# A fitted model's guesses for known or invented materials

Calculations on RbNdO<sub>2</sub>(0001)/TiH<sub>2</sub>(112), lattice match 2 with ML-r2SCAN+rVV10 (remark: this method failed a lab check) yield a work of separation per unit area of 0.27 J m-2.
With ML-r2SCAN+rVV10, we obtain for Rb<sub>2</sub>PtC<sub>2</sub>(10-10)/Ta<sub>2</sub>N(0001) (remark: this method failed a lab check) a work of separation per unit area of 0.95 J m-2.
With ML-r2SCAN+rVV10, we obtain for LaPd<sub>3</sub>(110)/FeAs<sub>2</sub>(001), lattice match 3 (remark: this method failed a lab check) a work of separation per unit area of 2.84 J m-2.
With ML-r2SCAN+rVV10, we obtain for MnGa(101)/Sr<sub>2</sub>B<sub>2</sub>O<sub>5</sub>(001), lattice match 2 (remark: this method failed a lab check) a work of separation per unit area of 0.76 J m-2.
With ML-r2SCAN+rVV10, we obtain for Fm-3m Ac(111) on P-3m1 Mg3Sb2(10-11) (remark: this method failed a lab check) a work of separation per unit area of 1.28 J m-2.
With ML-r2SCAN+rVV10, we obtain for AlP(110)/Ni(110) (remark: this method failed a lab check) a work of separation per unit area of 3.20 J m-2.
Calculations on MoSi<sub>2</sub>(101)/MgGeN<sub>2</sub>(010) with ML-r2SCAN+rVV10 (remark: this method failed a lab check) yield a work of separation per unit area of 2.12 J m-2.
With ML-r2SCAN+rVV10, we obtain for KNbO<sub>3</sub>(010)/V<sub>2</sub>AlC(0001) (remark: this method failed a lab check) a work of separation per unit area of 2.51 J m-2.
Calculations on Zr<sub>2</sub>InN(0001)/ZrCoBi(100) with ML-r2SCAN+rVV10 (remark: this method failed a lab check) yield a work of separation per unit area of 3.35 J m-2.
Calculations on C2/c Cu6Sn5(001) on F-43m GaAs(110) with ML-r2SCAN+rVV10 (remark: this method failed a lab check) yield a work of separation per unit area of 1.06 J m-2.
With ML-r2SCAN+rVV10, we obtain for ScPt<sub>3</sub>(110)/SrZn<sub>2</sub>P<sub>2</sub>(10-11) (remark: this method failed a lab check) a work of separation per unit area of 2.29 J m-2.
Calculations on RbLaSe<sub>2</sub>(0001)/BeS(111)B, lattice match 2 with ML-r2SCAN+rVV10 (remark: this method failed a lab check) yield a work of separation per unit area of 0.34 J m-2.
With ML-r2SCAN+rVV10, we obtain for R-3m AgScO2(01-12) on Cm AlGa3N4(010) [wurtzite (11-20)] (remark: this method failed a lab check) a work of separation per unit area of 1.53 J m-2.
Calculations on Bi<sub>2</sub>Se<sub>3</sub>(0001)/La<sub>2</sub>O<sub>2</sub>S(0001) with ML-r2SCAN+rVV10 (remark: this method failed a lab check) yield a work of separation per unit area of 0.35 J m-2.
Calculations on orthorhombic SrZrO<sub>3</sub>(001)/trigonal Si<sub>3</sub>N<sub>4</sub>(10-10) with ML-r2SCAN+rVV10 (remark: this method failed a lab check) yield a work of separation per unit area of 3.19 J m-2.
With ML-r2SCAN+rVV10, we obtain for NbO(110)/TmOI(001) (remark: this method failed a lab check) a work of separation per unit area of 0.50 J m-2.
Calculations on Fe<sub>2</sub>B(101)/ZnAs(001) with ML-r2SCAN+rVV10 (remark: this method failed a lab check) yield a work of separation per unit area of 2.05 J m-2.
Calculations on P-31m Li2ZrF6(10-10) on P63/mmc NbSe2(0001) with ML-r2SCAN+rVV10 (remark: this method failed a lab check) yield a work of separation per unit area of 0.20 J m-2.
Calculations on Fm-3m TaC(100) on Fd-3m Ge(111), fit 4 with ML-r2SCAN+rVV10 (remark: this method failed a lab check) yield a work of separation per unit area of 1.53 J m-2.
Calculations on monoclinic MoO<sub>2</sub>(010)/Cu<sub>2</sub>ZnSiTe<sub>4</sub>(001) with ML-r2SCAN+rVV10 (remark: this method failed a lab check) yield a work of separation per unit area of 0.48 J m-2.
With ML-r2SCAN+rVV10, we obtain for Pm-3n V3Sb(100) on Pbcm PbO(100) (remark: this method failed a lab check) a work of separation per unit area of 1.07 J m-2.
With ML-r2SCAN+rVV10, we obtain for Th(100)/BeAl<sub>2</sub>O<sub>4</sub>(100) (remark: this method failed a lab check) a work of separation per unit area of 2.22 J m-2.
Calculations on Ir(111)/HgIn(11-20) with ML-r2SCAN+rVV10 (remark: this method failed a lab check) yield a work of separation per unit area of 2.90 J m-2.
Calculations on TaO<sub>2</sub>(100)/ScAlN<sub>2</sub>(100) [wurtzite (11-20)] with ML-r2SCAN+rVV10 (remark: this method failed a lab check) yield a work of separation per unit area of 2.28 J m-2.